# Neural-network predictions for possibly hypothetical materials

Calculations on YBi2NpO8 in Cmmm with ML-DFT-HSE06 yield a predicted band gap E_g of 1.32 eV.
With ML-DD-RSH-CAM with spin-orbit coupling, we obtain for ZnSiP2 (zinc silicon phosphide) in I-42d a predicted band gap E_g of 2.01 eV.
Calculations on Bi2CuCoO6 in P21/c with ML-DFT-HSE06 yield a predicted band gap E_g of 1.25 eV.
With ML-DFT-HSE06, we obtain for Ce3Pd4O14 in C2/m a predicted band gap E_g of 2.31 eV.
With ML-evGW0, we obtain for Li2TaAsO6 in R3 a predicted band gap E_g of 5.62 eV.
Calculations on Ag4SnP10 in R3m with ML-DFT-HSE06 yield a predicted band gap E_g of 0.10 eV.
Calculations on Ba3Sc(CO3)F7 in Cmcm with ML-HSE06+D3 yield a predicted band gap E_g of 7.27 eV.
Calculations on Ta2Mn23Zn2O39 in P21/c with ML-DFT-HSE06 yield a predicted band gap E_g of 1.35 eV.
Calculations on Sc6CoInSb in P-6 with ML-GW (G₀W₀@HSE06) yield a predicted band gap E_g of 0.38 eV.
Calculations on K3GaV2O8 in R3 with ML-DFT-HSE06 yield a predicted band gap E_g of 5.17 eV.
Calculations on C6H7NO3S in Pca21 with ML-DFT-HSE06 yield a predicted band gap E_g of 5.22 eV.
With ML-HSEsol, we obtain for Ag16In15BiTe8Se24 in P1 a predicted band gap E_g of 0.99 eV.